Machine-learning estimates, not calculations

- β-Si3N4, Sr at the Si position adjacent to Re at the Si position: estimated HSE06 complex binding energy (p-type limit, EF = Ev, energy released on pairing) 0.2 eV
- 4H-SiC (space group P63mc), Au on Si's site next to Ga on Si's site: ML-estimated HSE06 complex binding energy (neutral pair from neutral constituents, energy released on pairing) 0.44 eV
- theta-Al2O3, Mn interstitial defect adjacent to W at the Al position: ML-estimated HSE06 complex binding energy (p-type limit, EF = Ev, energy released on pairing) -3.46 eV
- monoclinic HfO2, vacant Hf site adjacent to P at the Hf position: ML-HSE06 complex binding energy ((P_Hf-Va_Hf)′′′′′ from P_Hf′ + Va_Hf′′′′, energy released on pairing) 0.36 eV
- alpha-quartz SiO2 (space group P3_221), H interstitial defect adjacent to Ag at the Si position: ML-HSE06 complex binding energy (p-type limit, EF = Ev, energy released on pairing) 0.82 eV
- C (space group Fd-3m), B–vacancy pair: surrogate HSE06 complex binding energy ((B_C-Va_C)′′′ from B_C′ + Va_C′′, energy released on pairing) 1.3 eV
- Si, native Si interstitial adjacent to a Co interstitial defect: estimated HSE06 complex binding energy (neutral pair from neutral constituents, energy released on pairing) 1.56 eV
- ZrSiO4 (space group I41/amd), Cd on Zr's site next to Ge on Zr's site: surrogate HSE06 complex binding energy (neutral pair from neutral constituents, energy released on pairing) 0.37 eV
- rutile TiO2 (space group P4_2/mnm), La at the Ti position adjacent to Be at the Ti position: ML-estimated HSE06 complex binding energy ((Be_Ti-La_Ti)′′′ from Be_Ti′′ + La_Ti′, energy released on pairing) 0.29 eV
- Si2N2O (space group Cmc2_1), F interstitial defect adjacent to Be at the Si position: ML-predicted HSE06 complex binding energy ((Be_Si-F_i)^• from Be_Si^× + F_i^•, energy released on pairing) 1.98 eV
- monoclinic ZrO2 (space group P2_1/c), Zr-on-O antisite adjacent to Ge at the Zr position: ML-HSE06 complex binding energy (neutral pair from neutral constituents, energy released on pairing) 3.23 eV
- wurtzite GaN (space group P63mc), Na on Ga's site next to interstitial Cl: ML-HSE06 complex binding energy ((Na_Ga-Cl_i)^• from Na_Ga^× + Cl_i^•, energy released on pairing) 1.37 eV
- GaAs, vacant As site adjacent to Ta at the Ga position: ML-HSE06 complex binding energy (neutral pair from neutral constituents, energy released on pairing) 1.53 eV
- HfSiO4 (space group I4_1/amd), La at the Hf position adjacent to In at the Si position: surrogate HSE06 complex binding energy (EF = Ev + Eg/2, energy released on pairing) -0.38 eV
- ordered Hf0.5Zr0.5O2 (space group Pc), vacant Zr site adjacent to Y at the Hf position, chemically ordered alloy: ML-HSE06 complex binding energy (neutral pair from neutral constituents, energy released on pairing) 0.93 eV
- bixbyite In2O3 (space group Ia-3), S at the O position adjacent to Ca at the In position: ML-predicted HSE06 complex binding energy ((Ca_In-S_O)′ from Ca_In′ + S_O^×, energy released on pairing) 0.06 eV
- beta-Ga2O3 (space group C2/m), Nb on Ga's site next to Sb on Ga's site: ML-HSE06 complex binding energy (neutral pair from neutral constituents, energy released on pairing) 0.22 eV
- MgO, Fe at the Mg position adjacent to Cu at the Mg position: ML-predicted HSE06 complex binding energy ((Cu_Mg-Fe_Mg)′′ from Cu_Mg′ + Fe_Mg′, energy released on pairing) -0.09 eV
- hexagonal La2O3 (space group P-3m1), Ag on La's site next to O on La's site: ML-estimated HSE06 complex binding energy ((Ag_La-O_La)′ from Ag_La′′ + O_La^•, energy released on pairing) 0.75 eV
- zinc-blende Si0.5Ge0.5, Nb at the Ge position adjacent to Ga at the Si position, chemically ordered alloy: ML-estimated HSE06 complex binding energy (neutral pair from neutral constituents, energy released on pairing) 1.4 eV
- 2H-WSe2 (space group P6_3/mmc), Li interstitial defect adjacent to a vacant Se site: ML-predicted HSE06 complex binding energy (neutral pair from neutral constituents, energy released on pairing) 1.15 eV
- AlN, Si at the N position adjacent to C at the N position: estimated HSE06 complex binding energy ((C_N-Si_N)^•• from C_N^× + Si_N^••, energy released on pairing) 2.54 eV
- cubic BN, Mg at the B position adjacent to Cl at the N position: ML-HSE06 complex binding energy ((Cl_N-Mg_B)^• from Cl_N^•• + Mg_B′, energy released on pairing) 2.13 eV
- zinc-blende BAs, Na interstitial defect adjacent to Sr at the B position: ML-predicted HSE06 complex binding energy ((Sr_B-Na_i)^× from Sr_B′ + Na_i^•, energy released on pairing) 0.97 eV